Machine-learning estimates, not calculations

formula; space group; system; method; result
4H-SiC; -; Mg–Al complex (MgSi–AlC); ML-estimated HSE06; binding energy of the complex for Al_C× + Mg_Si′ -> (Al_C-Mg_Si)′ (energy released on pairing) 1.53 eV
GaN; -; Re–B complex (ReGa–BGa); ML-HSE06; binding energy of the complex for B_Ga× + Re_Ga× -> (B_Ga-Re_Ga)× (energy released on pairing) 0.26 eV
polar orthorhombic HfO2; Pca2_1; Nb–Mg complex (NbHf–MgHf); estimated HSE06; binding energy of the complex for Mg_Hf′′ + Nb_Hf• -> (Mg_Hf-Nb_Hf)′ (energy released on pairing) 0.54 eV
sapphire (Al2O3); -; Mo–Mg complex (MoAl–MgAl); surrogate HSE06; binding energy of the complex for Mg_Al′ + Mo_Al′′ -> (Mg_Al-Mo_Al)′′′ (energy released on pairing) -0.78 eV